{"compound": "ScGa3 on AlGaAs2(001)", "method": "ML-r²SCAN with HSE06 band edges", "remark": "this method failed a lab check", "n-type barrier height [eV]": 0.7}